Estimates from a network trained on simulations for materials that may not exist (not first-principles results):

ML-HSE06 with spin–orbit coupling gives In0.8125Ga0.1875Sb/GaAs0.9375P0.0625 on GaAs(001) (remark: this method failed a lab check) a ΔE$_{v}$ (In$_{0.8125}$Ga$_{0.1875}$Sb relative to GaAs$_{0.9375}$P$_{0.0625}$) of 1.41 eV.
ML-HSE06 gives BaHfSn$_{4}$ [F-43m] a predicted E$_{gap}$ of 0.00 eV.
ML-r2SCAN gives an IrNi gate electrode on HfO$_{2}$ (remark: a learned potential made the glass) a work of separation with slabs frozen at the interface geometry of 2.08 J/m2.
ML-r²SCAN with hybrid band edges predicts that the interface between P$_{2}$O$_{5}$ and GaN (remark: a learned potential made the glass; this method failed a lab check) has a conduction-edge offset (P$_{2}$O$_{5}$ relative to GaN) of 4.82 eV.
ML-r2SCAN predicts that Ge$_{6}$In$_{11}$Sb$_{26}$Te$_{57}$ glass (remark: a learned potential made the glass) has a DC dielectric constant of 37.7.
ML-r²SCAN+rVV10 with HSE06 band edges gives single-layer BiOCl supported on W(110) (remark: this method failed a lab check) an n-type Schottky barrier of -0.41 eV.
ML-r2SCAN predicts that AlZn$_{2}$Bi$_{4}$F$_{23}$ [P4/mmm] has a bare plasma frequency ω$_{pl}$ of 1.82 eV.
ML-r2SCAN predicts that the Sr$_{2}$Ta$_{3}$Zn$_{4}$N$_{3}$O$_{9}$(012) surface [Cmcm] (from the bulk band edges) has a VBM depth below vacuum of 5.01 eV.
ML-HSE06 with spin–orbit coupling predicts that the In$_{0.375}$Ga$_{0.625}$As$_{0.125}$Sb$_{0.875}$–In$_{0.25}$Al$_{0.75}$As$_{0.1875}$Sb$_{0.8125}$ heterointerface, (001) orientation, at the in-plane lattice constant of In$_{0.25}$Al$_{0.75}$As (remark: this method failed a lab check) has a ΔE$_{v}$ (In$_{0.375}$Ga$_{0.625}$As$_{0.125}$Sb$_{0.875}$ relative to In$_{0.25}$Al$_{0.75}$As$_{0.1875}$Sb$_{0.8125}$) of 0.43 eV.
ML-r2SCAN gives amorphous La72Nb28 oxide (remark: a learned potential made the glass) a DC dielectric constant of 24.6.
ML-r²SCAN and r²SCAN+rVV10 gives AlFeSnGeF$_{10}$ [P1] a static relative permittivity of 12.0.
ML-r2SCAN gives Ba$_{2}$Y$_{4}$Cu$_{4}$Ir$_{3}$ [Fd-3m] a resistivity ρ at 300 K of 78 micro-ohm cm.
ML-r²SCAN+rVV10 with HSE06 band edges predicts that rhodium at the strontium position in SrLaAgSe$_{2}$S [Cmcm] (growth conditions most conducive to defect formation) (remark: further charges may be stable) has a formation energy ΔE$_{f}$ with the Fermi level at the center of the bandgap of 1.96 eV.
ML-r²SCAN+rVV10 predicts that amorphous Zn86La8Sn6 oxide (remark: a learned potential made the glass) has a ρ of 5.78 g/cm^3.
ML-HSE06 gives MnAuSe$_{4}$ [P2/m] a predicted E$_{gap}$ of 0.00 eV.
ML-r²SCAN+rVV10 predicts that Zn2TiSe4 [Cmmm] has a predicted E$_{gap}$ of 0.00 eV.
ML-r2SCAN predicts that the BeAl$_{2}$Fe$_{2}$O$_{7}$(011) surface [P1] (from the bulk band edges) has a VBM depth below vacuum of 6.91 eV.
ML-r²SCAN+rVV10 gives C$_{10}$H$_{10}$Br$_{4}$ [P2$_{1}$/c] a predicted E$_{gap}$ of 3.75 eV.
ML-r2SCAN predicts that amorphous Co58Zr22Fe15W5 (remark: a learned potential made the glass) has a ρ of 8.69 g/cm^3.
ML-r²SCAN+rVV10 predicts that K2TcBr5F [I4mm] has an effective mass of a hole (m*$_{h}$) of 1.91 m0.
ML-DD-RSH-CAM gives magnesium at the molybdenum position in Sc$_{2}$Mo$_{3}$N$_{6}$ [P6$_{3}$/mcm] (remark: further charges may be stable) an ε(0/-) − E$_{v}$ of 0.00 eV.
ML-r²SCAN+rVV10 predicts that C$_{2}$H$_{5}$O$_{5}$P [P2$_{1}$2$_{1}$2$_{1}$] has a predicted E$_{gap}$ of 6.07 eV.
ML-HSE06 with spin–orbit coupling predicts that In0.125Ga0.875As/AlAs0.5625P0.4375 on InP(001) (remark: this method failed a lab check) has a ΔE$_{c}$ (AlAs$_{0.5625}$P$_{0.4375}$ relative to In$_{0.125}$Ga$_{0.875}$As) of 0.30 eV.
ML-HSE06 with spin–orbit coupling predicts that the Ge–Si$_{1-x}$Ge$_{x}$ (x = 0.9375) heterointerface, (001) orientation, at the in-plane lattice constant of Si (remark: this method failed a lab check) has a ΔE$_{v}$ (Ge relative to Si$_{0.0625}$Ge$_{0.9375}$) of 0.07 eV.
an ML model of a dielectric-dependent hybrid with spin–orbit coupling gives the LaAl$_{x}$Sc$_{1-x}$O$_{3}$ (x = 0.5)–Sr$_{0.5}$Ca$_{0.5}$Sn$_{0.25}$Ti$_{0.75}$O$_{3}$ heterointerface, (001) orientation, at the in-plane lattice constant of PbSn$_{0.5}$Ti$_{0.5}$O$_{3}$ (remark: this method failed a lab check) a ΔE$_{v}$ (LaAl$_{0.5}$Sc$_{0.5}$O$_{3}$ relative to Sr$_{0.5}$Ca$_{0.5}$Sn$_{0.25}$Ti$_{0.75}$O$_{3}$) of 0.03 eV.
ML-r2SCAN gives a Pd$_{3}$W gate electrode on Al$_{2}$O$_{3}$ (remark: a learned potential made the glass) a work of separation with slabs frozen at the interface geometry of 1.02 J/m2.
ML-PBEsol predicts that the Mo$_{3}$Ge$_{2}$Si$_{4}$(100) surface [P4/nmm] has a WF of 4.55 eV.
ML-r²SCAN+rVV10 predicts that Al$_{0.75}$B$_{0.14}$Y$_{0.11}$O$_{1.5}$ glass (remark: a learned potential made the glass) has a ρ of 3.30 g/cm^3.
ML-r²SCAN+rVV10 with HSE06 band edges predicts that the PbTiO$_{3}$(110) (Pm-3m)/SiC(110) (F-43m) interface has a ΔE$_{v}$ (PbTiO$_{3}$ relative to SiC) of -1.31 eV.
ML-r2SCAN gives CrSi/Ge(110) an interface energy per unit area of 1.61 J/m2.
ML-r²SCAN+rVV10 with HSE06 band edges gives the Pb(110) (Fm-3m)/Dy$_{2}$O$_{3}$(110) (Ia-3) contact, coincidence cell 2 (remark: this method failed a lab check; 4f levels left out) an n-type Schottky barrier of 1.91 eV.
ML-r2SCAN gives RbBi$_{2}$SbS$_{5}$ [I222] a r2SCAN high-frequency relative permittivity of 7.71.